Formula, Space group, System, Theory, Remark, Result
amorphous Si31.4Sr7.4O43.5N17.8, -, -, ML-r2SCAN meta-GGA, a learned potential made the glass, formation energy -2.4 eV/atom
Ir5 Si1 Ti2, Pbam, -, ML-r2SCAN meta-GGA, -, formation energy -0.9 eV per atom
As3 Rh1 S6, Fdd2, -, ML-r²SCAN+rVV10, -, shear modulus 15 GPa
Pd3 Se1, I4/mmm, -, "ML-r²SCAN, quasi-harmonic to first order", -, mean linear thermal expansion at 300 K by r2SCAN 15 10⁻⁶/K
V5Si3 on 6H-SiC(0001), -, -, ML-r²SCAN with HSE06 band edges, this method failed a lab check, electron barrier 1.0 eV
(001)-oriented Ni1 Si2 Y1 surface, P21/m, -, ML-r2SCAN meta-GGA, -, work function 4.3 eV
IrTe2/single-layer InSe contact, -, -, ML-r²SCAN+rVV10 with HSE06 band edges, this method failed a lab check, electron barrier 0.8 eV
Mg2WMo5S8, P1, -, ML-r²SCAN+rVV10, -, bulk modulus 94 GPa
Sc, P63/mmc, dilute Sn solute, ML-r2SCAN meta-GGA, -, heat of solution from its element -1.8 eV
SrHg4S5, P2/c, "(010) surface, from the bulk band edges", ML-HSE06 hybrid DFT, -, ionization potential 6.2 eV
amorphous Zr50Sr28In22 oxide, -, -, ML-r²SCAN+rVV10, a learned potential made the glass, density 5.3 g/cm³
VNi2Ga/GaP(110) contact, -, -, ML-r2SCAN meta-GGA, -, interface energy 0.7 J/m²
HfGa2 on Cd2SeTe(110), -, -, ML-r2SCAN meta-GGA, -, interface energy 0.8 J/m²
Ca1 In2 Nb1 Zr2, P4/mmm, -, ML-r2SCAN meta-GGA, -, formation energy -0.3 eV per atom
Ba1 O2 Pt1, Pnma, -, ML-r2SCAN meta-GGA, -, electronic permittivity 5.3
(001)-oriented Bi2 Cl1 Gd1 O4 surface, P4/mmm, from the bulk band edges, ML-r2SCAN meta-GGA, -, ionization potential 7.0 eV
Ca3 Cu2 La1 Sb6 Zn8, Im-3, -, ML-r2SCAN meta-GGA, -, shear modulus 27 GPa
Ag1 Ir2, Fmmm, -, ML-r2SCAN meta-GGA, -, predicted band gap 0.0 eV
MgHfO3, R-3, (0001) surface, ML-r2SCAN meta-GGA, -, ionization potential 6.0 eV
Au(111)/single-layer BiOCl contact, -, -, ML-r²SCAN+rVV10 with HSE06 band edges, this method failed a lab check, electron barrier 0.1 eV
C11H12O5S, P-1, interstitial O, ML-r²SCAN with HSE06 band edges, further charges may be stable, transition level above valence band (+1/0) 0.5 eV
antimony, R-3m, dilute-limit Cu incorporation, ML-r²SCAN+rVV10, -, heat of solution from its element 1.1 eV
TiC(100)/single-layer arsenene contact, -, -, ML-r²SCAN+rVV10 with HSE06 band edges, this method failed a lab check, electron barrier 0.7 eV
"a-SiO2/(Sn,Ge)O_x/a-HfO2 (Sn:Ge = 75:25 in the interlayer)", -, -, ML-r2SCAN meta-GGA, a learned potential made the glass; this method failed a lab check; the HfO2 is largely crystalline, threshold shift -0.04 V
(001)-oriented Co2 Li1 Rh1 surface, P4/mmm, -, ML-r2SCAN meta-GGA, -, surface energy 1.3 J/m²
Co, P63/mmc, dilute Pt solute, ML-r2SCAN meta-GGA, -, heat of solution from its element -0.1 eV
amorphous Ta15.3B10.1Si7.1O67.5, -, -, ML-r²SCAN with HSE06's shift, a learned potential made the glass; this method failed a lab check, predicted Tauc gap 5.0 eV
ordered Mg0.75Cd0.25Te, P-4m2, Cu replacing Mg (Cu_Mg), ML-HSE06 hybrid DFT, further charges may be stable, transition level above valence band (0/-1) 0.7 eV
amorphous Si27.1B5.3Ba2.8O64.9, -, -, ML-r2SCAN meta-GGA, a learned potential made the glass, static dielectric constant 4.7
(10-11)-oriented In3 Sc10 Sn3 surface, P-62m, -, ML-r2SCAN meta-GGA, -, work function 3.6 eV
amorphous Si16.5K11.7P9.4O62.4, -, -, ML-r²SCAN+rVV10, a learned potential made the glass, Young's modulus 34 GPa
C4H9Br2NO2, P212121, -, ML-HSE06 hybrid DFT, -, predicted band gap 5.5 eV